| formula | space group | case | method | remark | result |
|---|---|---|---|---|---|
| Cs2PbCdSe4 | C2 | - | ML-r²SCAN and HSE06 | - | ε(0) 9.2 |
| a-Al2Mg2O5 deposited on GaN | - | - | ML-r²SCAN with hybrid band edges | a learned potential made the glass; this method failed a lab check | conduction-band offset ΔE_c (Al2Mg2O5 relative to GaN) 1.80 eV |
| amorphous silicon lanthanum aluminum oxynitride (La/(Si+La+Al) = 0.28, Al/(Si+La+Al) = 0.26, N/(N+O) = 0.07) | - | - | ML-r2SCAN | a learned potential made the glass | E_form -3.08 eV/atom |
| Cs4MgTl4Sn8 | Immm | (101) surface plane | ML-r2SCAN | - | surface energy σ 0.22 J/m^2 |
| Tm3InN | Pmma | (113) surface plane | ML-RPBE | - | DFT (RPBE) adsorption energy for H* -0.99 eV |
| cubic LiBr(100)/tetragonal SnO2(110) interface, lattice match 2 | - | - | ML-r²SCAN+rVV10 with HSE06 band edges | - | valence band lineup (LiBr measured from SnO2) 1.31 eV |
| Ta3Pd20O6 | Fm-3m | - | ML-r2SCAN | - | bulk modulus B 194 GPa |
| Er2ZrNb2NiH6Pb | Amm2 | - | ML-r2SCAN | - | shear modulus G 59 GPa |
| Sc2Rh5SnB2 | P4/mbm | (111) surface plane | ML-r2SCAN | - | E_vac − E_F 4.01 eV |
| K3DyAs2S8 | C2/c | interstitial hydrogen atom | an ML model of the study of a defect (r²SCAN+rVV10, against HSE06's band edges) | further charges may be stable | E_f(defect) at E_F = (E_V + E_C)/2 for the most favorable chemical potentials 1.19 eV |
| Re(0001) in contact with ZrN(001) | - | - | ML-r²SCAN+rVV10 | this method failed a lab check | ideal work of separation 3.20 J/m^2 |
| Au(111) on Sr-ended SrHfO3(101) (orthorhombic perovskite structure) | - | - | ML-r²SCAN+rVV10 | this method failed a lab check | ideal work of separation 0.85 J/m^2 |
| Ti6MoIn | R-3m | neutral vacant indium site, In-rich chemical potentials | ML-r2SCAN | - | defect formation enthalpy ΔH_f 3.33 eV |
| F-43m GaN(110) on Pnma LaBO3(011) | - | - | ML-r²SCAN+rVV10 with HSE06 band edges | - | valence band lineup (GaN measured from LaBO3) 1.61 eV |
| LaPS | Pnma | - | ML-DD-RSH-CAM with spin-orbit coupling | - | predicted energy band gap 0.83 eV |
| Zn3CdS4 | I-42m | S on Zn's site | ML-HSE06 | further charges may be stable | (+/0) thermodynamic transition level above the valence band edge 0.73 eV |